## monoclinic Sc₆BaO₂N₃ (space group C2/m, no. 12)
ML-r²SCAN results
plasma frequency: 2.81 eV

## In0.0625Al0.4375Ga0.5P/In0.5625Ga0.4375As0.1875P0.8125 on GaAs(001)
ML-HSE06 with spin–orbit coupling results
remark: this method failed a lab check
conduction-band edge of In₀.₅₆₂₅Ga₀.₄₃₇₅As₀.₁₈₇₅P₀.₈₁₂₅ above that of In₀.₀₆₂₅Al₀.₄₃₇₅Ga₀.₅P: 0.02 eV

## cubic Ge (space group Fm3̄m, no. 225), dilute Hf solute
ML-r²SCAN results
impurity solution energy relative to its pure element: 0.58 eV

## amorphous Si62Al38 oxynitride with 30% N
an ML model of a learned potential results
ρ: 2.70 g/cm³

## NaNbO₃/SrZr₀.₂₅Ti₀.₇₅O₃ heterostructure, coherently strained to (001)-oriented BaTiO₃
an ML model of a dielectric-dependent hybrid with spin–orbit coupling results
remark: this method failed a lab check
conduction-band edge of SrZr₀.₂₅Ti₀.₇₅O₃ above that of NaNbO₃: 0.42 eV

## a-Zr₀.₇Mg₀.₁₇B₀.₁₃O₁.₂₄N₀.₃₅
ML-r2SCAN+rVV10 results
remark: a learned potential made the glass
ρ: 4.91 g/cm³

## CoZn₁₃/In₂AsP(110) interface
ML-r²SCAN results
interfacial energy: 0.70 J/m2

## tetragonal Mn₅Al₂SiB₂ (space group P4/mmm, no. 123)
ML-r²SCAN results
compression modulus: 134 GPa